Surrogate-model predictions for materials that may not exist (not simulated directly)

At the ML-HSE06 + SOC level, InxAl1−xAs (x = 0.625)/InxGa1−xAs (x = 0.625) on a (001) In0.875Ga0.125P substrate (remark: this method failed a lab check) shows a valence band offset E_v(In0.625Al0.375As) − E_v(In0.625Ga0.375As) of -0.2 eV.

According to ML-HSE06 + SOC, ZnxMg1−xSe (x = 0.875)/GaP1−xSbx (x = 0.0625) on a (001) ZnS0.9375Se0.0625 substrate (remark: this method failed a lab check) has a valence band offset E_v(Zn0.875Mg0.125Se) − E_v(GaP0.9375Sb0.0625) of -0.6 eV.

According to ML-HSE06 + SOC, InxGa1−xAs (x = 0.25)/In0.125Al0.1875Ga0.6875As0.8125P0.1875 on a (001) Si substrate (remark: this method failed a lab check) has a valence band offset E_v(In0.25Ga0.75As) − E_v(In0.125Al0.1875Ga0.6875As0.8125P0.1875) of 0.3 eV.

According to ML-HSE06 + SOC, AlxGa1−xAs (x = 0.9375)/Al0.25Ga0.75As0.5625Sb0.4375 on a (001) GaAs substrate (remark: this method failed a lab check) has a valence band offset E_v(Al0.9375Ga0.0625As) − E_v(Al0.25Ga0.75As0.5625Sb0.4375) of -1.0 eV.

At the ML-HSE06 + SOC level, In0.625Al0.375As0.8125Sb0.1875/CdS1−xSex (x = 0.875) on a (001) InP substrate (remark: this method failed a lab check) shows a valence band offset E_v(In0.625Al0.375As0.8125Sb0.1875) − E_v(CdS0.125Se0.875) of 0.9 eV.

According to ML-HSE06 + SOC, ZnxCd1−xSe (x = 0.25)/In0.375Ga0.625As0.25Sb0.75 on a (001) InP substrate (remark: this method failed a lab check) has a valence band offset E_v(Zn0.25Cd0.75Se) − E_v(In0.375Ga0.625As0.25Sb0.75) of -1.5 eV.

At the ML-HSE06 + SOC level, aluminum antimonide/In0.4375Al0.5625As0.3125Sb0.6875 on a (001) InP0.75Sb0.25 substrate (remark: this method failed a lab check) shows a valence band offset E_v(AlSb) − E_v(In0.4375Al0.5625As0.3125Sb0.6875) of -0.1 eV.

At the ML-HSE06 + SOC level, InxGa1−xP (x = 0.875)/MgSe1−xTex (x = 0.25) on a (001) InSb substrate (remark: this method failed a lab check) shows a valence band offset E_v(In0.875Ga0.125P) − E_v(MgSe0.75Te0.25) of 0.9 eV.

At the ML-HSE06 + SOC level, In0.875Ga0.125As0.125P0.875/Si1−xGex (x = 0.40625) on a (001) In0.375Al0.625As substrate (remark: this method failed a lab check) shows a valence band offset E_v(In0.875Ga0.125As0.125P0.875) − E_v(Si0.59375Ge0.40625) of -0.6 eV.

According to ML-HSE06 + SOC, ZnSe1−xTex (x = 0.5)/AlAs1−xSbx (x = 0.25) on a (001) GaAs substrate (remark: this method failed a lab check) has a valence band offset E_v(ZnSe0.5Te0.5) − E_v(AlAs0.75Sb0.25) of -0.2 eV.

At the ML-HSE06 + SOC level, InAs1−xPx (x = 0.25)/InxGa1−xAs (x = 0.4375) on a (001) InP substrate (remark: this method failed a lab check) shows a valence band offset E_v(InAs0.75P0.25) − E_v(In0.4375Ga0.5625As) of 0.0 eV.

According to ML-HSE06 + SOC, InxAl1−xAs (x = 0.4375)/In0.1875Al0.0625Ga0.75Sb on a (001) InP substrate (remark: this method failed a lab check) has a valence band offset E_v(In0.4375Al0.5625As) − E_v(In0.1875Al0.0625Ga0.75Sb) of -1.2 eV.

At the ML-HSE06 + SOC level, ZnS1−xTex (x = 0.4375)/AlAs1−xPx (x = 0.75) on a (001) GaAs substrate (remark: this method failed a lab check) shows a valence band offset E_v(ZnS0.5625Te0.4375) − E_v(AlAs0.25P0.75) of 0.3 eV.

According to ML-HSE06 + SOC, gallium antimonide/MgS0.3125Se0.1875Te0.5 on a (001) InAs substrate (remark: this method failed a lab check) has a valence band offset E_v(GaSb) − E_v(MgS0.3125Se0.1875Te0.5) of 1.7 eV.

At the ML-HSE06 + SOC level, In0.1875Al0.75Ga0.0625As/gallium arsenide on a (110) GaAs substrate (remark: this method failed a lab check) shows a valence band offset E_v(In0.1875Al0.75Ga0.0625As) − E_v(GaAs) of -0.3 eV.

According to ML-HSE06 + SOC, In0.9375Ga0.0625As/Hg0.4375Zn0.5625Te on InP(001) (remark: this method failed a lab check) has a valence band offset E_v(In0.9375Ga0.0625As) − E_v(Hg0.4375Zn0.5625Te) of -0.4 eV.

At the ML-HSE06 + SOC level, In0.625Ga0.375As0.1875P0.8125/AlAs1−xSbx (x = 0.4375) on a (001) InP substrate (remark: this method failed a lab check) shows a valence band offset E_v(In0.625Ga0.375As0.1875P0.8125) − E_v(AlAs0.5625Sb0.4375) of -0.2 eV.

According to ML-HSE06 + SOC, In0.4375Al0.5625As0.5625P0.4375/Al0.9375Ga0.0625As on GaAs(001) (remark: this method failed a lab check) has a valence band offset E_v(In0.4375Al0.5625As0.5625P0.4375) − E_v(Al0.9375Ga0.0625As) of 0.1 eV.

At the ML-HSE06 + SOC level, germanium/InxAl1−xAs (x = 0.1875) on a (001) InP substrate (remark: this method failed a lab check) shows a valence band offset E_v(Ge) − E_v(In0.1875Al0.8125As) of 1.0 eV.

According to ML-HSE06 + SOC, Si1−xGex (x = 0.03125)/Si1−xGex (x = 0.90625) on a (110) Ge substrate (remark: this method failed a lab check) has a valence band offset E_v(Si0.96875Ge0.03125) − E_v(Si0.09375Ge0.90625) of -0.5 eV.

At the ML-HSE06 + SOC level, Si0.59375Ge0.40625/Si on Si0.03Ge0.97(001) (remark: this method failed a lab check) shows a valence band offset E_v(Si0.59375Ge0.40625) − E_v(Si) of 0.2 eV.

According to ML-HSE06 + SOC, In0.8125Al0.1875As0.625P0.375/gallium arsenide on a (001) In0.25Ga0.75As substrate (remark: this method failed a lab check) has a valence band offset E_v(In0.8125Al0.1875As0.625P0.375) − E_v(GaAs) of -0.2 eV.

According to ML-HSE06 + SOC, gallium arsenide/Zn0.5Mg0.5S0.875Se0.125 on a (001) GaAs substrate (remark: this method failed a lab check) has a valence band offset E_v(GaAs) − E_v(Zn0.5Mg0.5S0.875Se0.125) of 1.8 eV.

According to ML-HSE06 + SOC, GaN/In0.375Ga0.625N on GaN(0001) (remark: this method failed a lab check) has a valence band offset E_v(GaN) − E_v(In0.375Ga0.625N) of -0.4 eV.